Output of a DFT surrogate.

When a-(ZrO2)0.739(BaO)0.174(Al2O3)0.087 is calculated with ML-r2SCAN+rVV10 (remark: a learned potential made the glass), the formation energy is -3.6 eV/atom.